Learned estimates of DFT results for materials that may not exist.

C8H16N2O8S2 (P-1), (001) face
functional: ML-r2SCAN+rVV10
IP: 6.35 eV

rhombohedral Ba3Nb2O8 (0001) covered by orthorhombic strontium carbonate (001)
functional: ML-r2SCAN+rVV10
remark: this method failed a lab check
interfacial work of separation: 1.13 J m-2

calcium lanthanum aluminum silicide CaLaAl4Si4 (P4/mmm)
functional: ML-DFT-r2SCAN
incompressibility: 75 GPa

barium silver mercury fluoride BaAg2HgF6 (Cmmm), (021) face
functional: ML-DFT-r2SCAN
IP: 5.75 eV

MgGeP (R-3m), neutral Mg vacancy, Mg-rich
functional: ML-DFT-r2SCAN
E_f: 2.49 eV

BaAl2O4 (Pnma)
functional: ML-r2SCAN, quasi-harmonic to first order
mean linear thermal expansion coefficient at 300 K from r2SCAN: 9.9 10⁻⁶/K

Ta (Im-3m), dilute limit of Pd doping
functional: ML-DFT-r2SCAN
ΔH_sol (elemental solute reference): -0.74 eV

Al1 B3 C3 (R-3c), (10-17) face
functional: ML-DFT-r2SCAN
E_surf: 1.67 J m-2

fluorite calcium fluoride (111)/cubic carbon (110), fit 3
functional: ML-r2SCAN+rVV10 with HSE06 band edges
VBO (CaF2 − C): -3.15 eV

amorphous Sb37Ge25S38
functional: ML-r2SCAN+rVV10
remark: a learned potential made the glass
density: 4.56 g/cm^3

Zn dissolved in Rh at 700 K
functional: ML-DFT-r2SCAN
intergranular segregation free energy: -0.24 eV

largely disordered Ni3Zr on amorphous Al2O3 with 2 O/nm² between them
functional: ML-DFT-r2SCAN
remark: a learned potential made the glass
unrelaxed W_sep: 3.29 J m-2

Ca2Nb2O7 (Fd-3m), Ca migration by the vacancy mechanism, charge: 2, path: the easiest
functional: ML-r2SCAN on a learned potential's paths
diffusion barrier: 1.88 eV

sodium cadmium phosphide Na4CdP2 (P2_1/m), (100) face, from the bulk band edges
functional: ML-DFT-HSE06
IP: 2.95 eV

H dissolved in Al at 400 K
functional: ML-DFT-r2SCAN
intergranular segregation free energy: -0.23 eV

B2 Ca1 O6 Pb1 (R-3)
functional: ML-DFT-HSE06
predicted band-gap energy: 3.75 eV